formula & symmetry & case & method & result \\
\hline
NaPF4 & C2/m & - & ML-DFT-HSE06 & predicted lowest direct bandgap including spin-orbit interaction 6.5 eV \\
tetragonal Ru$_{2}$MnAl & P4/mmm & - & ML-DFT-r2SCAN & ω$_{p}$,max 4.7 eV \\
monoclinic Cs$_{4}$NiPtAs$_{4}$ & C2/m & - & ML-DFT-r2SCAN & vibrational free energy at 100 K 8 meV atom⁻¹ \\
rhombohedral Y$_{8}$GeP$_{3}$S$_{4}$ & R$\bar{3}$m & - & ML-DFT-r2SCAN & average interband contribution to Im(ε) in the 800–2500 nm range 1 \\
orthorhombic WTi$_{3}$B$_{4}$ & Imm2 & - & ML-DFT-r2SCAN & negative ratio of transverse to axial strain 0.17 \\
tetragonal Nb$_{2}$FeNiSn$_{2}$ & I$\bar{4}$2d & - & ML-r2SCAN+SOC & r²SCAN energy gap with spin-orbit interaction 0.6 eV \\
cubic Sn$_{3}$P$_{4}$ & P$\bar{4}$3m & - & ML-DFT-r2SCAN & clamped-ion polarisability 34 Å³ per formula unit \\
cubic Lu$_{3}$Sb$_{3}$Te$_{2}$WAu$_{3}$ & F$\bar{4}$3m & at a temperature of 300 K & ML-DFT-r2SCAN & phononic part of the thermal conductivity 1.6 W/mK \\
hexagonal Ba$_{13}$Ta$_{16}$O$_{48}$ & P$\bar{6}$m2 & - & ML-DFT-r2SCAN & universal anisotropy index A^U 0.20 \\
monoclinic Ag$_{2}$Ga$_{2}$OSe$_{3}$ & C2 & - & ML-r2SCAN and r2SCAN+rVV10 & ε$_{ion}$ 3.8 \\
tetragonal Ba$_{3}$Hf$_{2}$Al$_{4}$Zn$_{4}$Cr$_{2}$ & I$\bar{4}$m2 & - & ML-DFT-r2SCAN & transverse sound velocity 2.3 km/s \\
monoclinic Mn$_{3}$ZnCo$_{3}$Ag & P2$_{1}$/m & - & ML-DFT-r2SCAN & dip position in the reflection spectrum 521 nm \\